Estimates, from a fitted model

Columns: ML-estimated lattice parameter [ångströms]; ML-estimated Young's modulus [gigapascals]; ML-estimated rigidity modulus [GPa]; ML-estimated thermal conductivity [W/(cm K)]
Ni<sub>2</sub>Ge (P6<sub>3</sub>/mmc, hexagonal) = 3.91, 130, 48.1, 0.237
SnNi<sub>2</sub> (P6<sub>3</sub>/mmc, hexagonal) = 4.34, 140, 50.1, 0.300
BiFeZr (F-43m, cubic) = 6.3, 130, 51, 0.094
Tl<sub>6</sub>SBr<sub>4</sub> (P4/mnc, tetragonal) = 9.0, 18, 6.7, 0.00332
BiCdTb (P-62m, hexagonal) = 7.0, 79, 31.4, 0.0345
rhombohedral NdZn2H4NCl2O3 (R32) = 8.1, 49, 18.5, 0.0127